Values estimated by a neural network for possibly hypothetical materials (not calculations).

With ML-r²SCAN with HSE06 band edges, we obtain for AuCu₃ on top of ZnTe(110) (remark: this method failed a lab check) a Schottky barrier to the conduction band of 1.14 eV.
With ML-hybrid DFT (HSE06), we obtain for Sn on In's site in ZnInGaO4 [R3m] (remark: further charges may be stable) a (+1/0) thermodynamic transition level above the valence band edge of 3.03 eV.